ML estimates for known or invented materials:

Crystal, Functional, Remark, Work of separation [J/m²]
Cs2PbCl6(111) on a Nb2S5(100) (C2/c) substrate, ML-r2SCAN+rVV10, this method failed a lab check, 0.35